Within ML-r²SCAN+rVV10, the monolayer α-In$_2$Se$_3$ (octahedral In down)/Co(10-10) interface is found to have an unrelaxed work of separation W$_{sep}$ of 3.11 J/m2. the monolayer InSe/Ni(100) interface was studied in ML-r²SCAN+rVV10, where its unrelaxed work of separation W$_{sep}$ equals 1.88 J/m2. Within ML-r²SCAN+rVV10, monolayer HfS2 on Ti2CCl2 is found to have an unrelaxed work of separation W$_{sep}$ of 0.24 J/m2. the monolayer PbI$_2$/Sn(101) interface was studied in ML-r²SCAN+rVV10, where its unrelaxed work of separation W$_{sep}$ equals 0.22 J/m2.